Neural-network predictions:

sodium barium phosphide Na4Ba3P4 [Immm], (100) facet
functional: ML-r2SCAN+rVV10
E_surf: 0.76 J m-2

scandium titanium silicide ScTi2Si5 [I4/mmm], neutral Ti vacancy defect, Ti-rich regime
functional: ML-DFT (r2SCAN)
defect formation enthalpy ΔHf: 3.12 eV

Ca3NCl3 [Pm-3m]
functional: ML-r2SCAN+rVV10
remark: without LO-TO splitting
maximum zone-center phonon frequency (no LO-TO splitting): 379 1/cm

potassium bismuth oxide K3BiO [Cm]
functional: ML-DFT (r2SCAN)
clamped-ion permittivity ε∞ computed with the r2SCAN functional: 5.20

ZnBiO2I [Cmcm]
functional: ML-DFT (r2SCAN)
estimated Eg: 2.71 eV

amorphous Zr47Si30Ba19Hf4 oxide
functional: ML-r2SCAN+rVV10
remark: a learned potential made the glass
density: 4.68 g cm⁻³

copper silver iodide CuAgI2 [F-43m]
functional: ML-hybrid DFT (HSE06)
estimated Eg: 2.48 eV

La4B6O15 [R3], O vacancy defect
functional: ML-r2SCAN with HSE06 band edges
remark: further charges may be stable
(0/1+) CTL above the VBM: 4.13 eV